Machine-learning estimates, not calculations

At the ML-predicted HSE06 level, B on Hf's site next to Li on Hf's site in HfO2 (space group Pca21) (remark: shallow levels aren't counted) shows a (-/2-) defect level above the top of the valence band of 1.5 eV.
At the ML-HSE06 level, the Ta–vacancy complex (TaZr–VO) in HfZrO4 (space group No. 7) (chemically ordered alloy) (remark: shallow levels aren't counted) shows a (3+/+) defect level above the top of the valence band of 3.55 eV.
At the ML-HSE06 level, the P–Na complex (P(Ge)–Na(i)) in diamond-cubic Ge (space group No. 227) (remark: shallow levels aren't counted) shows a (2+/0) defect level above the top of the valence band of 0.52 eV.
At the ML-HSE06 level, S on O's site next to Te on O's site in α-quartz SiO2 (space group P3221) (remark: shallow levels aren't counted) shows a (0/-) defect level above the top of the valence band of 7.2 eV.
According to ML-HSE06, the Al–Be complex (Al(Ga)–Be(i)) in zinc-blende GaAs (space group No. 216) (remark: shallow levels aren't counted) has a (2+/0) defect level above the top of the valence band of 0.98 eV.
At the estimated HSE06 level, the As–Si complex (AsAl–SiAl) in sapphire (Al2O3) (remark: shallow levels aren't counted) shows a (3+/2+) defect level above the top of the valence band of 3.27 eV.
According to ML-estimated HSE06, the N–Si complex (NTe–SiCd) in zinc-blende CdTe (remark: shallow levels aren't counted) has a (+/-) defect level above the top of the valence band of 1.45 eV.
At the estimated HSE06 level, the Cu–Si complex (CuZr–SiZr) in monoclinic ZrO2 (space group No. 14) (remark: shallow levels aren't counted) shows a (2-/3-) defect level above the top of the valence band of 3.02 eV.
At the surrogate HSE06 level, the Mo–Si complex (MoB–SiB) in h-BN (remark: shallow levels aren't counted) shows a (0/-) defect level above the top of the valence band of 4.12 eV.
According to surrogate HSE06, Cl on O's site next to interstitial Co in Cu2O (space group Pn-3m) (remark: shallow levels aren't counted) has a (+/0) defect level above the top of the valence band of 1.02 eV.
At the ML-estimated HSE06 level, the Ti–Ti complex (TiSi–TiSi) in 4H-SiC (remark: shallow levels aren't counted) shows a (0/-) defect level above the top of the valence band of 2.85 eV.
At the estimated HSE06 level, the Re–Y complex (ReIn–YGa) in InGaZnO4 (space group No. 10) (chemically ordered alloy) (remark: shallow levels aren't counted) shows a (3+/2+) defect level above the top of the valence band of 1.73 eV.
According to ML-estimated HSE06, the Ca–F complex (Ca(Ge)–F(i)) in rutile GeO2 (space group No. 136) (remark: shallow levels aren't counted) has a (-/2-) defect level above the top of the valence band of 1.64 eV.
According to ML-HSE06, the Be–Nb complex (BeSi–NbSi) in β-Si3N4 (remark: shallow levels aren't counted) has a (0/-) defect level above the top of the valence band of 0.74 eV.
At the estimated HSE06 level, the Re–Sn complex (ReW–SnW) in 2H-WS2 (remark: shallow levels aren't counted) shows a (0/-) defect level above the top of the valence band of 0.11 eV.
At the ML-HSE06 level, the Na–Mn complex (Na(Al)–Mn(i)) in wurtzite AlN (remark: shallow levels aren't counted) shows a (3+/2+) defect level above the top of the valence band of 0.72 eV.
According to surrogate HSE06, C on N's site next to Te on N's site in wurtzite GaN (space group P63mc) (remark: shallow levels aren't counted) has a (+/0) defect level above the top of the valence band of 0.97 eV.
According to estimated HSE06, the Be–K complex (Be(Mg)–K(i)) in rock-salt MgO (remark: shallow levels aren't counted) has a (0/-) defect level above the top of the valence band of 6.43 eV.
According to ML-HSE06, the Cd–Te complex (CdSn–TeO) in α-SnO (space group No. 129) (remark: shallow levels aren't counted) has a (+/0) defect level above the top of the valence band of 0.18 eV.
At the surrogate HSE06 level, the Se–Cl complex (Se(O)–Cl(i)) in monoclinic Ga2O3 (remark: shallow levels aren't counted) shows a (+/0) defect level above the top of the valence band of 2.82 eV.
According to ML-HSE06, the Fe–Ni complex (Fe(i)–Ni(i)) in c-Si (remark: shallow levels aren't counted) has a (+/0) defect level above the top of the valence band of 0.74 eV.
At the estimated HSE06 level, the vacancy–O complex (V(In)–O(i)) in c-In2O3 (remark: shallow levels aren't counted) shows a (+/0) defect level above the top of the valence band of 1.52 eV.
According to ML-estimated HSE06, the C–Te complex (CY–TeO) in bixbyite Y2O3 (remark: shallow levels aren't counted) has a (+/-) defect level above the top of the valence band of 4.02 eV.
At the ML-predicted HSE06 level, Al on W's site next to interstitial Fe in 2H-WSe2 (space group P63/mmc) (remark: shallow levels aren't counted) shows a (+/0) defect level above the top of the valence band of 0.19 eV.